Learned estimates of DFT results for materials that may not exist (not first-principles results)

## Au(111)/orthorhombic perovskite-type CaTiO3(100)
ML-r2SCAN+rVV10 results
remark: this method failed a lab check
ideal work of separation: 0.7 J m-2